crystal; space group; theory; estimated Eg (direct) [eV]
Lu2OBr4; P-1; ML-hybrid DFT (HSE06); 5.10